1. 75.4TiO$_{2}$·19.9SiO$_{2}$·4.7Sc$_{2}$O$_{3}$ glass: ML-DFT-HSE06 (remark: a learned potential made the glass) predicted electronic band gap taking tail states into account 4.03 eV
2. amorphous As33S67: ML-DFT-HSE06 (remark: a learned potential made the glass) predicted E$_{gap}$ (excl. tail states) 2.77 eV